Rough figures, taken from calculations and perturbed at random

crystal	space group	system	theory	remark	result
HfZrO4	Pc	C on the O sublattice immediately neighbouring substitutional Ti on the Hf site, an ordered alloy	approximate HSE06	-	binding energy for all-neutral constituents 1.57 eV
quartz-type GeO2	-	phosphorus replacing a germanium atom next to a vacant oxygen site	approximate HSE06	the host may rearrange around P_Ge(-1)	binding energy of the -1 complex 0.54 eV
C	Fd-3m	complex of substitutional phosphorus on the carbon sublattice and sulfur replacing a carbon atom	approximate HSE06	-	binding energy in the neutral charge state 1.03 eV
β-Ga2O3	C2/m	complex of Li at a site normally held by Ga and Be at a site normally held by Ga at nearest-neighbour separation	approximate HSE06	-	energy lowering upon pairing, Be_Ga(-1) + Li_Ga(-1) → Be_Ga–Li_Ga(-2) 0.17 eV
diamond cubic Si	-	single Cu interstitial next to the C-on-Si substitution	approximate HSE06	C_Si–Cu_i(0) is lower with its parts further apart	binding energy (positive if they attract) (between neutral defects) 0.07 eV
zircon-type HfSiO4	-	O vacancy beside Si at a Hf site	approximate HSE06	-	binding energy of the pair in charge state -2 1.19 eV
monoclinic ZrO2	-	Sr-on-Zr substitution as a nearest neighbour of the Nb_Zr substitutional defect	approximate HSE06	-	binding energy of the -3 complex -0.78 eV
bixbyite In2O3	-	Sn-on-In substitution directly beside N at a site normally held by O	approximate HSE06	-	binding energy (positive if they attract) (between neutral defects) 1.01 eV
zinc-blende GaAs	-	nearest-neighbor pair of a Be_Ga substitution and As substituting for Ga	approximate HSE06	-	fixed-charge binding energy for As_Ga(0) + Be_Ga(-1) → As_Ga–Be_Ga(-1) -0.2 eV
baddeleyite-type HfO2	-	Ba atom occupying a Hf site paired with Ta in place of one Hf atom	approximate HSE06	the host may rearrange around Ba_Hf–Ta_Hf(+1); the host may rearrange around Ba_Hf(0)	charge-conserving binding energy for Ba_Hf(0) + Ta_Hf(+1) → Ba_Hf–Ta_Hf(+1) 0.69 eV
β-Si3N4	-	interstitial O next to interstitial O	approximate HSE06	O_i–O_i(-4) may not be converged; O_i–O_i can rearrange into a lower defect; the host may rearrange around O_i(-2)	stabilization energy of the pair in O_i(-2) + O_i(-2) → O_i–O_i(-4) -1.04 eV
wurtzite AlN	-	vacant Al site immediately neighbouring substitutional Ga on the Al site	approximate HSE06	Ga_Al–v_Al can rearrange into a lower defect; v_Al can rearrange into a lower defect	binding energy associated with Ga_Al(0) + v_Al(-2) → Ga_Al–v_Al(-2) -0.11 eV